Crystal  Functional  Remark  Estimated Tauc gap [eV]
amorphous hafnium aluminum lanthanum oxynitride (Al/(Hf+Al+La) = 0.06, La/(Hf+Al+La) = 0.04, N/(N+O) = 0.5)  ML-r2SCAN with HSE06's shift  a learned potential made the glass; this method failed a lab check  3.25